{"compound": "Bi3O4", "space_group": "P-1", "system": "Bi–O antisite pair, charge: 0", "method": "ML-DFT (r2SCAN)", "formation energy of a close antisite pair [eV]": 3.69}
{"compound": "CuMnP2Se6", "space_group": "C2", "method": "ML-HSE06+D3", "estimated electronic band gap [eV]": 0.04}